Estimated by a model fitted to DFT

[surrogate r2SCAN+rVV10] hexagonal NiSb (10-11) on top of PbFCl-type LaSF (001) (remark: this method failed a lab check: work of separation): work of separation W_sep = 1.23 J/m^2
[surrogate r2SCAN+rVV10] orthorhombic Nb2B3 (010) on top of tetragonal TaRu (111): work of separation W_sep = 4.4 J/m^2
[surrogate r2SCAN+rVV10] Fm-3m Cu(110) on R-3m GeSb2Te4(0001) (remark: this method failed a lab check: work of separation): work of separation W_sep = 1.32 J/m^2
[surrogate r2SCAN+rVV10] orthorhombic NbB (001) on top of body-centered cubic Li (111): work of separation W_sep = 2.32 J/m^2
[surrogate r2SCAN+rVV10] Pmmn Cu3Al(100) on I4/mmm Ca4As2O(101) (remark: this method failed a lab check: work of separation): work of separation W_sep = 1.34 J/m^2
[surrogate r2SCAN+rVV10] Al(001) on Ni2Si(101) (Co2Si structure) (remark: this method has passed no lab check, and failed one on pairs that react): work of separation W_sep = 3.19 J/m^2
[surrogate r2SCAN+rVV10] Na(110) on ZrC(001) (rock salt structure) (remark: this method has passed no lab check, and failed one on pairs that react): work of separation W_sep = 0.9 J/m^2
[surrogate r2SCAN+rVV10] cubic Co2MnGa (110) on top of 1T-PtTe2 (0001): work of separation W_sep = 1.54 J/m^2
[surrogate r2SCAN+rVV10] Li (110)–C49-type TiSi2 (010) interface (remark: this method has passed no lab check, and failed one on pairs that react): work of separation W_sep = 1.92 J/m^2
[surrogate r2SCAN+rVV10] hexagonal Ti (10-10) on top of rhombohedral RbYS2 (10-14) (remark: this method failed a lab check: work of separation): work of separation W_sep = 1.56 J/m^2
[surrogate r2SCAN+rVV10] tetragonal Zr2Si (001) on top of face-centered cubic Al (111): work of separation W_sep = 3.49 J/m^2
[surrogate r2SCAN+rVV10] cuprite Cu2O (110) on top of tetragonal Ba2ZrO4 (001): work of separation W_sep = 1.67 J/m^2
[surrogate r2SCAN+rVV10] Pb (001)–Re-terminated ReB2 (0001) interface (remark: this method has passed no lab check, and failed one on pairs that react): work of separation W_sep = 2.41 J/m^2
[surrogate r2SCAN+rVV10] RuAl (110)–Ta-terminated ε-TaN-type TaN (0001) interface (remark: this method has passed no lab check, and failed one on pairs that react): work of separation W_sep = 5.43 J/m^2
[surrogate r2SCAN+rVV10] rhombohedral Y2C (10-14) on top of B32 LiGa (110): work of separation W_sep = 1.5 J/m^2
[surrogate r2SCAN+rVV10] CuAu-type NbIr (101) on top of hexagonal Dy (10-11): work of separation W_sep = 3.34 J/m^2
[surrogate r2SCAN+rVV10] B1 NdTe (100) on top of trigonal CdAs2O6 (10-12) (remark: this method failed a lab check: work of separation): work of separation W_sep = 2.12 J/m^2
[surrogate r2SCAN+rVV10] tetragonal Hf2Ge (112) on top of hexagonal Nb2GaC (0001): work of separation W_sep = 4.34 J/m^2
[surrogate r2SCAN+rVV10] Ir (001)–Ti-terminated CaTiO3 (010) interface (remark: this method failed a lab check: a work of adhesion's change between two substrates): work of separation W_sep = 2.13 J/m^2
[surrogate r2SCAN+rVV10] monoclinic Co2Al9 (001) on top of rhombohedral NaRhO2 (10-14) (remark: this method failed a lab check: work of separation): work of separation W_sep = 3.25 J/m^2
[surrogate r2SCAN+rVV10] hexagonal Pt2B (0001) on top of cubic Sc3InN (110): work of separation W_sep = 3.25 J/m^2
[surrogate r2SCAN+rVV10] R-3c Ga2O3(10-11) on Pmc21 AlGaN2(010) [wurtzite (10-10)]: work of separation W_sep = 1.86 J/m^2
[surrogate r2SCAN+rVV10] I41md TaAs(001) on F-43m GaSb(100) (remark: this method failed a lab check: work of separation): work of separation W_sep = 3.04 J/m^2
[surrogate r2SCAN+rVV10] CsCl-type HoRh (110) on top of rhombohedral Ga2O3 (10-11) (remark: this method failed a lab check: work of separation): work of separation W_sep = 2.89 J/m^2
[surrogate r2SCAN+rVV10] V (110)–TiAl-terminated Ti3AlC (001) interface (remark: this method has passed no lab check, and failed one on pairs that react): work of separation W_sep = 3.87 J/m^2
[surrogate r2SCAN+rVV10] P63/mmc PdTe(10-10) on Pnma CaZrO3(100) (remark: this method failed a lab check: work of separation): work of separation W_sep = 0.64 J/m^2
[surrogate r2SCAN+rVV10] t-ZrO2 (001) on top of spinel MgSc2S4 (110): work of separation W_sep = 1.43 J/m^2
[surrogate r2SCAN+rVV10] cubic LuS (100) on top of hexagonal TaB2 (10-11): work of separation W_sep = 1.85 J/m^2
[surrogate r2SCAN+rVV10] hexagonal Cd (0001) on top of orthorhombic K2SO4 (100) (remark: this method failed a lab check: work of separation): work of separation W_sep = 0.29 J/m^2
[surrogate r2SCAN+rVV10] body-centered cubic W (111) on top of InSe (0001) [P-6m2] (remark: this method failed a lab check: work of separation): work of separation W_sep = 1.48 J/m^2
[surrogate r2SCAN+rVV10] P63/mmc InGaO3(0001) on Fm-3m Tl2PtCl6(111): work of separation W_sep = 0.34 J/m^2
[surrogate r2SCAN+rVV10] hexagonal AgCoO2 (0001) on top of TiO2 (100) [P4_2/mnm]: work of separation W_sep = 0.87 J/m^2